Sn3WO6 (space group C2/c), (010) surface by ML-DFT-r2SCAN → VBM depth below vacuum 5.50 eV
V2WO8 (space group Cm), interstitial H by ML-DD-RSH-CAM (remark: further charges may be stable) → (+/0) CTL above the VBM 2.44 eV
Er7NiI12 (space group R-3) by ML-DFT-r2SCAN → modulus of elasticity in shear 14.5 GPa
CdMn5ScLiP6 (space group P4/nmm) by ML-DFT-r2SCAN → predicted VBM–CBM gap 0.00 eV
a-PbSiHfON (15.6 at.% Pb, 13.2 at.% Si, 11.2 at.% Hf, 51.7 at.% O and 8.4 at.% N) by ML-r²SCAN+rVV10 (remark: a learned potential made the glass) → mass density ρm 6.92 g/cc
AgNa3H4 (space group Pmn21) by ML-DFT-r2SCAN → conduction-band effective mass 0.58 m_e
a-SiO2/a-HfO2 heterostructure with a ternary oxide interlayer of 75 cation% Ta and 25 cation% B by ML-DFT-r2SCAN (remark: a learned potential made the glass; this method failed a lab check; the HfO2 is largely crystalline) → threshold voltage shift -0.211 V
single-layer GeS on a NiTe2 electrode by ML-r²SCAN+rVV10 → unrelaxed interfacial cleavage energy 0.36 J/m²
AlV7N8 (space group Fm-3m), (111) surface by ML-RPBE → DFT-RPBE adsorption energy E_ads of H -0.63 eV
Pd2Ge(10-10) [P-62m]/CaTe(100) [Fm-3m] stack by ML-r²SCAN+rVV10 with HSE06 band edges (remark: this method failed a lab check) → n-type Schottky barrier 0.92 eV
ordered Ga0.875In0.125P (space group F-43m), (100) surface plane, from the bulk band edges by ML-DFT-r2SCAN → VBM depth below vacuum 5.05 eV
CaSr2Ba3Te6 (space group C2/m) by ML-r²SCAN and r²SCAN+rVV10 → static k value 11.1
ordered Hf0.5Zr0.5SeS (space group Pa-3), (201) surface plane by ML-r²SCAN+rVV10 → surface formation energy 0.61 J/m²
Cr (elemental chromium) (space group Im-3m), dilute solid solution of platinum by ML-DFT-r2SCAN → enthalpy of solution from the pure element -0.20 eV
GeSb2Te4(0001) [R-3m] on an YCuS2(001) [Pnma] substrate, lattice match 2 by ML-r²SCAN+rVV10 with HSE06 band edges → valence band offset of GeSb2Te4 with respect to YCuS2 1.30 eV
Ce3N4 (space group R-3m), (0001) surface plane, from the bulk band edges by ML-DFT-r2SCAN → VBM depth below vacuum 5.00 eV
SnNa2SeS2 (space group Cmc21) by ML-HSE06+D3 → predicted VBM–CBM gap 2.89 eV
GaP (gallium monophosphide) (space group P63mc), Mg substitutional on Ga (Mg(Ga)) by ML-r²SCAN with HSE06 band edges (remark: further charges may be stable) → (0/-) CTL above the VBM 0.05 eV
bilayer CsW2O2I6 by ML-r²SCAN+rVV10 (remark: this method failed a lab check) → work of adhesion 0.245 J/m²
R-3m NaInSe2(10-14) on P-4m2 InGaAs2(001) [zincblende (100)] by ML-r²SCAN+rVV10 (remark: this method failed a lab check) → interfacial work of separation 0.72 J/m²
MoSi2/N-terminated diamond(001) stack by ML-r²SCAN with HSE06 band edges (remark: this method failed a lab check) → n-type Schottky barrier 3.20 eV
NiVRh2 (space group I4/mmm), neutral Ni-site vacancy (v(Ni)), nickel-rich environment by ML-DFT-r2SCAN → E_form 2.01 eV
Ag3TeS4 (space group Pmn21), S–Ag exchange defect, charge: 0 by ML-r²SCAN+rVV10 → formation energy of a close antisite pair 1.29 eV
Gd2H2ICl3 (space group P213) by ML-r²SCAN+rVV10 → predicted VBM–CBM gap 3.17 eV